# Machine-learning estimates for possibly hypothetical materials (not first-principles results)

When Cl4LuNa in No. 60 is calculated with ML-r2SCAN+rVV10, the effective mass (holes) is 4.2 mₑ.
We ran ML-r2SCAN+U on MnO6Sb2Te in No. 143 and found that its effective mass (holes) is 6.1 mₑ.
When AgAl2Cl14CrFeTl2 in No. 5 is calculated with ML-r2SCAN+U+rVV10, the effective mass (holes) is 6.3 mₑ.
We ran ML-r2SCAN+rVV10 on Na2AuUS4 in P2/m and found that its effective mass (holes) is 1.50 mₑ.
We ran ML-r2SCAN+rVV10 on K2STe3U in No. 173 and found that its effective mass (holes) is 1.35 mₑ.
When Br4MgSr in No. 14 is calculated with ML-DFT (r2SCAN), the effective mass (holes) is 3.6 mₑ.
We ran ML-DFT (r2SCAN) on Ca3GaN3 in No. 63 and found that its effective mass (holes) is 1.00 mₑ.
We ran ML-r2SCAN+rVV10 on Br3FrTeTl in No. 146 and found that its effective mass (holes) is 1.67 mₑ.
We ran ML-DFT (r2SCAN) on Ba12Ge5N20Sr8 in No. 156 and found that its effective mass (holes) is 3.9 mₑ.
When Br3Hg6ITe4 in No. 2 is calculated with ML-r2SCAN+rVV10, the effective mass (holes) is 1.07 mₑ.
When Ag8BGa7S8Se8 in No. 1 is calculated with ML-DFT (r2SCAN), the effective mass (holes) is 1.28 mₑ.
We ran ML-DFT (r2SCAN) on Cs4F18Hf3Li2 in No. 4 and found that its effective mass (holes) is 42 mₑ.
We ran ML-DFT (r2SCAN) on SrAgScS3 in P21 and found that its effective mass (holes) is 0.78 mₑ.
When Ba9YZn3Sn6Sb9 in R3 is calculated with ML-r2SCAN+rVV10, the effective mass (holes) is 0.85 mₑ.
We ran ML-r2SCAN+U on AlO4Sc2 in No. 91 and found that its effective mass (holes) is 4.4 mₑ.
When F4InZn in No. 1 is calculated with ML-DFT (r2SCAN), the effective mass (holes) is 3.6 mₑ.